Estimates for ideal, clean interfaces

Formula, Theory, Remark, Interface separation energy [J/m2]
film of hexagonal trititanium aluminide (10-10) on hexagonal hafnium(0001), ML-estimated r2SCAN+rVV10, -, 4.16
I4/mcm Fe2B(101) on P4/mcc NbTe4(100), ML-estimated r2SCAN+rVV10, -, 1.37
film of hexagonal magnesium diboride (10-11) on cubic YAg(110), ML-estimated r2SCAN+rVV10, -, 2.39
film of cubic gold(110) on tetragonal dimolybdenum nitride (100), ML-estimated r2SCAN+rVV10, -, 2.71
film of tetragonal tin(100) on rhombohedral Bi4Se3(0001), ML-estimated r2SCAN+rVV10, -, 0.5
film of hexagonal molybdenum phosphide (10-11) on trigonal platinum disulfide (0001), ML-estimated r2SCAN+rVV10, this method failed a lab check: work of separation, 1.54
film of cubic calcium(111) on cubic TbHg(111), ML-estimated r2SCAN+rVV10, -, 1.57
film of cubic barium sulfide (100) on tetragonal Ca4Bi2O(001), ML-estimated r2SCAN+rVV10, -, 1.02